P1 S1 Tb1 (Pnma, #62), (001)-oriented surface, from the bulk band edges
functional: ML-r²SCAN+rVV10
remark: 4f levels left out
ionization potential: 5.64 eV

amorphous Si75B25 oxynitride with 49% N
functional: ML-r²SCAN+rVV10
remark: a learned potential made the glass
formation energy: -1.85 eV/atom

cesium tin oxide (Cs<sub>2</sub>Sn<sub>2</sub>O<sub>3</sub>) (C2, #5)
functional: ML-HSE06
estimated band gap: 2.25 eV

manganese monoxide (MnO) (C2/c, #15), (11-3)-oriented surface
functional: ML-r²SCAN+U+rVV10
surface energy: 1.13 J/m²

As1 P1 (P2/m, #10)
functional: ML-r2SCAN
bulk modulus: 23.5 GPa

NbPt<sub>2</sub>/CdS(000-1) stack
functional: ML-r2SCAN
interface energy: 1.12 J/m²

As1 P1 Sr1 Zn2 (I4/mmm, #139)
functional: ML-HSE06
estimated band gap: 0.63 eV

Cu9GeV3Se12 (Cmm2)
functional: ML-r²SCAN and r²SCAN+rVV10
electronic permittivity: 9.0

WSe<sub>2</sub> monolayer/Re(10-10) interface
functional: ML-r²SCAN+rVV10 with HSE06 band edges
remark: this method failed a lab check
electron barrier: 0.75 eV

CaHfAl (Cmmm)
functional: ML-r2SCAN
bulk modulus: 53 GPa

orthorhombic indium vanadate, (110)-oriented surface, from the bulk band edges
functional: ML-r2SCAN
ionization potential: 9.44 eV

P-3m1 MgI2(01-11) on Ibam Ba2ZnSb2(110)
functional: ML-r²SCAN+rVV10 with HSE06 band edges
valence offset (film less substrate): -3.14 eV

vanadium bismuth gold oxide (V<sub>3</sub>Bi<sub>4</sub>AuO<sub>12</sub>) (R-3, #148)
functional: ML-r2SCAN
bulk modulus: 102 GPa

Cl3 Na2 O3 Rb1 S1 (Cmc2<sub>1</sub>, #36)
functional: ML-r²SCAN+rVV10
remark: without LO-TO splitting
highest zone-center phonon frequency: 1327 cm⁻¹

dibarium silicide (Ba<sub>2</sub>Si) (Pnma, #62)
functional: ML-r2SCAN
mean linear thermal expansion at 300 K: 15.9 ppm/K

Ir<sub>3</sub>Ru electrode on amorphous HfSiO<sub>4</sub>, with 4.5 interfacial O atoms per nm²
functional: ML-r2SCAN
remark: a learned potential made the glass; this method failed a lab check
effective work function: 5.73 eV

Y3CuN (P6/mmm)
functional: ML-r2SCAN
formation energy: -0.77 eV per atom

Cd9 F9 Fe2 O15 (Pc, #7)
functional: ML-r²SCAN+U
hole mass: 6.5 m_e

sodium niobium thallium arsenide (Na<sub>6</sub>NbTlAs<sub>4</sub>) (Pnma, #62)
functional: ML-r²SCAN+rVV10
hole mass: 1.53 m_e

As4 Be1 Bi1 Ge2 (Pc, #7)
functional: ML-DD-r²SCANH with spin-orbit coupling
estimated band gap: 0.48 eV

As2 Bi4 Se3 (P-3m1, #164), Sr<sub>Bi</sub> center
functional: an ML model of the study of a defect (r²SCAN+rVV10, against HSE06's band edges)
remark: further charges may be stable
defect's formation energy in mid-gap, under the growth that favours it: 0.96 eV

As1 Cl6 O1 (Cm, #8), (010)-oriented surface
functional: ML-r²SCAN+U+rVV10
surface energy: 0.10 J/m²

Bi4Te3O12 (Aea2)
functional: ML-r2SCAN
electronic permittivity by r2SCAN: 5.42

F5 K3 O1 Ti1 (Cm, #8)
functional: ML-r2SCAN
formation energy: -3.29 eV per atom